formula, space group, case, theory, remark, result
Ba2Si5N8, Pmn21, "Y on Ba's site, in the growth that favours it most", ML-r²SCAN with HSE06 band edges, further charges may be stable, formation energy with Fermi level in mid gap 0.41 eV
Mo2Se3S, "P3m1, #156", "substitutional Bi impurity at the S site (Bi_{S}), growth conditions most conducive to defect formation", ML-r²SCAN+rVV10 with HSE06 band edges, further charges may be stable, formation energy with Fermi level in mid gap 1.10 eV
Bi12SnO20, "I23, #197", B in an interstitial position (B_{i}), "an ML model of the study of a defect (r²SCAN, against HSE06's band edges)", further charges may be stable, "defect's formation energy in mid-gap, under the growth that favours it 0.76 eV"
Ag2MgSiPo4, I-42m, "P on Si's site, in the growth that favours it most", ML-r²SCAN+rVV10 with HSE06 band edges, further charges may be stable, formation energy with Fermi level in mid gap 1.33 eV
Ge2SiO6, "C2/c, #15", "substitutional F impurity at the O site (F_{O}), growth conditions most conducive to defect formation", ML-r²SCAN with HSE06 band edges, further charges may be stable, formation energy with Fermi level in mid gap 0.70 eV
KNaCuP, "P2_1/m, #11", "native P interstitial (P_{i}), growth conditions most conducive to defect formation", ML-r²SCAN with HSE06 band edges, further charges may be stable, formation energy with Fermi level in mid gap 1.69 eV
Ag2BeGeS4, I-4, "Al on Be's site, in the growth that favours it most", ML-r²SCAN with HSE06 band edges, further charges may be stable, formation energy with Fermi level in mid gap 0.45 eV
Dy3Tm3B10O24, "Pmna, orthorhombic", "Co substitutional on Dy, Δμ at the growth limit of lowest defect ΔHf", ML-r²SCAN with HSE06 band edges, further charges may be stable, formation energy with Fermi level in mid gap 0.82 eV
SiP4, "Cc, #9", "substitutional N impurity at the P site (N_{P}), growth conditions most conducive to defect formation", ML-r²SCAN with HSE06 band edges, further charges may be stable, formation energy with Fermi level in mid gap 1.56 eV
BaHg2AlO4F, "I4/mcm, #140", "substitutional Ni impurity at the Al site (Ni_{Al}), growth conditions most conducive to defect formation", ML-r²SCAN with HSE06 band edges, further charges may be stable, formation energy with Fermi level in mid gap 0.82 eV
Bi4Al2O9, "P2_1/c, #14", "native Bi interstitial (Bi_{i}), growth conditions most conducive to defect formation", ML-r²SCAN with HSE06 band edges, further charges may be stable, formation energy with Fermi level in mid gap 2.47 eV
FeAs4, "C222_1, #20", "substitutional Sn impurity at the As site (Sn_{As}), growth conditions most conducive to defect formation", ML-r²SCAN with HSE06 band edges, further charges may be stable, formation energy with Fermi level in mid gap 0.89 eV
Bi3PrO6, "R-3, #148", "substitutional N impurity at the O site (N_{O}), growth conditions most conducive to defect formation", ML-r²SCAN with HSE06 band edges, further charges may be stable, formation energy with Fermi level in mid gap 2.65 eV
SrIn2P2, "P6_3/mmc, #194", "substitutional O impurity at the P site (O_{P}), growth conditions most conducive to defect formation", ML-r²SCAN+rVV10 with HSE06 band edges, further charges may be stable, formation energy with Fermi level in mid gap 2.04 eV
CaCd2O3, Pna21, "O vacancy, in the growth that favours it most", ML-r²SCAN with HSE06 band edges, further charges may be stable, formation energy with Fermi level in mid gap -0.12 eV
ScVO2(SeO3)2, "P2_1/c, #14", "substitutional F impurity at the O site (F_{O}), growth conditions most conducive to defect formation", ML-r²SCAN with HSE06 band edges, further charges may be stable, formation energy with Fermi level in mid gap 0.73 eV